a-In-Te-Ag (23 at.% Te and 21 at.% Ag, balance In) by ML-r2SCAN+rVV10 (remark: a learned potential made the glass) => mass per unit volume 6.85 g/cm^3
amorphous S58Bi25Si17 oxide by ML-r2SCAN+rVV10 (remark: a learned potential made the glass) => mass per unit volume 4.25 g/cm^3
amorphous silicon sodium titanium oxide (Si<sub>0.44</sub>Na<sub>0.33</sub>Ti<sub>0.23</sub>O<sub>1.505</sub>) by ML-r2SCAN+rVV10 (remark: a learned potential made the glass) => mass per unit volume 2.65 g/cm^3
amorphous Si95Mg5 oxynitride with 59% N by ML-r2SCAN+rVV10 (remark: a learned potential made the glass) => mass per unit volume 2.82 g/cm^3
amorphous lead aluminum indium tin oxide (Pb<sub>0.6</sub>Al<sub>0.18</sub>In<sub>0.14</sub>Sn<sub>0.08</sub>O<sub>1.24</sub>) by ML-r2SCAN+rVV10 (remark: a learned potential made the glass) => mass per unit volume 7.28 g/cm^3
amorphous Co79Sr21 oxide by ML-r2SCAN+rVV10 (remark: a learned potential made the glass) => mass per unit volume 5.26 g/cm^3
amorphous Zr55Ti35Sn10 by ML-r²SCAN (remark: a learned potential made the glass) => mass per unit volume 6.02 g/cm^3
a-LaAlON (22.7 at.% La, 21.8 at.% Al, 33.3 at.% O and 22.2 at.% N) by ML-r2SCAN+rVV10 (remark: a learned potential made the glass) => mass per unit volume 5.09 g/cm^3
amorphous Zr67Pd26N7 by ML-r²SCAN (remark: a learned potential made the glass) => mass per unit volume 7.59 g/cm^3
amorphous Lu67Si26Ni7 oxynitride with 6% N by ML-r2SCAN+rVV10 (remark: a learned potential made the glass) => mass per unit volume 7.53 g/cm^3
amorphous Ni-Ti alloy (36 at.% Ti, balance Ni) by ML-r²SCAN (remark: a learned potential made the glass) => mass per unit volume 7.28 g/cm^3
amorphous Fe-P-Ni alloy (20 at.% P and 7 at.% Ni, balance Fe) by ML-r²SCAN (remark: a learned potential made the glass) => mass per unit volume 7.22 g/cm^3
amorphous zirconium aluminum magnesium oxide (Zr<sub>0.71</sub>Al<sub>0.2</sub>Mg<sub>0.09</sub>O<sub>1.81</sub>) by ML-r2SCAN+rVV10 (remark: a learned potential made the glass) => mass per unit volume 4.97 g/cm^3
amorphous aluminum niobium oxide (Al<sub>0.75</sub>Nb<sub>0.25</sub>O<sub>1.75</sub>) by ML-r2SCAN+rVV10 (remark: a learned potential made the glass) => mass per unit volume 3.76 g/cm^3
amorphous Ta58Ti31Pd11 oxide by ML-r2SCAN+rVV10 (remark: a learned potential made the glass) => mass per unit volume 6.57 g/cm^3
amorphous tin germanium indium aluminum oxide (Sn<sub>0.41</sub>Ge<sub>0.35</sub>In<sub>0.16</sub>Al<sub>0.08</sub>O<sub>1.88</sub>) by ML-r2SCAN+rVV10 (remark: a learned potential made the glass) => mass per unit volume 5.67 g/cm^3
amorphous Si54B29As17 oxide by ML-r2SCAN+rVV10 (remark: a learned potential made the glass) => mass per unit volume 2.44 g/cm^3
amorphous Bi77La23 oxide by ML-r2SCAN+rVV10 (remark: a learned potential made the glass) => mass per unit volume 7.69 g/cm^3
a-AlTiON (34.5 at.% Al, 6.6 at.% Ti, 47.2 at.% O and 11.8 at.% N) by ML-r2SCAN+rVV10 (remark: a learned potential made the glass) => mass per unit volume 3.30 g/cm^3
a-Se-Te-Ge-As (16 at.% Te, 15 at.% Ge and 9 at.% As, balance Se) by ML-r2SCAN+rVV10 (remark: a learned potential made the glass) => mass per unit volume 4.50 g/cm^3
amorphous Si67Mg33 oxide by ML-r2SCAN+rVV10 (remark: a learned potential made the glass) => mass per unit volume 2.55 g/cm^3
a-SiAlON (24.5 at.% Si, 15 at.% Al, 38.7 at.% O and 21.8 at.% N) by ML-r2SCAN+rVV10 (remark: a learned potential made the glass) => mass per unit volume 2.84 g/cm^3
a-SiHfON (34.3 at.% Si, 3.4 at.% Hf, 36.1 at.% O and 26.2 at.% N) by ML-r2SCAN+rVV10 (remark: a learned potential made the glass) => mass per unit volume 3.29 g/cm^3
a-Ge-Se-Ga-In (29 at.% Se, 10 at.% Ga and 3 at.% In, balance Ge) by ML-r2SCAN+rVV10 (remark: a learned potential made the glass) => mass per unit volume 5.10 g/cm^3